Machine-learning estimates, not calculations

At the ML-estimated HSE06 level, the Hf_Al substitutional defect as a nearest neighbour of the N_i defect in corundum (Al2O3) (remark: shallow levels aren't counted) shows a +2/+1 thermodynamic level (from VBM) of 2.13 eV.
At the estimated HSE06 level, the first-neighbour pair formed by Nb at a site normally held by Mg and Zr at a site normally held by Mg in B1 MgO (remark: shallow levels aren't counted) shows a position of the +1/0 level above the VBM of 5.44 eV.
According to estimated HSE06, P substituting for Ga directly beside the Cr_i defect in zinc-blende GaSb (remark: shallow levels aren't counted) has a +1/0 level, VBM-referenced of 0.42 eV.
According to ML-estimated HSE06, the 1NN complex of substitutional B on the Si site with the As-on-Si substitution in α-quartz SiO2 [P3221] (remark: shallow levels aren't counted) has a transition level above valence band (0/-2) of 5.4 eV.
At the ML-predicted HSE06 level, an extra, interstitial chromium atom paired with interstitial silicon in silicon (remark: shallow levels aren't counted) shows a transition level above valence band (+2/+1) of 0.07 eV.
According to ML-estimated HSE06, a nearest-neighbor pair of interstitial carbon and fluorine at a carbon site in 4H-SiC (remark: shallow levels aren't counted) has a thermodynamic +1/0 level above the valence band of 2.19 eV.
At the surrogate HSE06 level, a complex of a rhenium atom occupying a gallium site and tin substituting for gallium in β-Ga2O3 (remark: shallow levels aren't counted) shows a transition level above valence band (+4/+3) of 1.1 eV.
At the ML-predicted HSE06 level, W on Ga's site next to interstitial N in wurtzite GaN (remark: shallow levels aren't counted) shows a +1/0 charge-state transition energy above the VBM of 2.39 eV.